Task: estimate the ML-r²SCAN result for Li₆La₂₅Sc₄Zn₂₅ (Pca2₁).
Answer: r2SCAN plasma frequency 1.57 eV

Task: estimate the ML-r2SCAN and r2SCAN+rVV10 result for Ti7Sb4PdSe24 (P1).
Answer: optical dielectric constant 14.4

Q: What does ML-r2SCAN+rVV10 give for amorphous W70B15La15 oxynitride with 42% N (remark: a learned potential made the glass)?
A: The modulus of elasticity is 86 GPa.

Task: estimate the ML-r²SCAN result for the P–Sb antisite pair in Zn₈SbP₇ (F4̄3m) (charge: 0).
Answer: E_f (close antisite pair) -0.20 eV

Q: What does an ML model of a learned potential give for amorphous As56Mg11Se21Te12?
A: The mass density is 4.50 g/cm³.

Task: estimate the ML-r²SCAN result for Sc/AlN (0001).
Answer: interfacial energy σ -0.86 J m⁻²

Q: What does ML-r²SCAN give for Y₆BiSe₄ (Cmcm)?
A: The predicted E_gap is 0.00 eV.

Task: estimate the ML-r2SCAN+rVV10 result for Ca₈Bi₅At(101) (I4̄).
Answer: surface formation energy 0.67 J m⁻²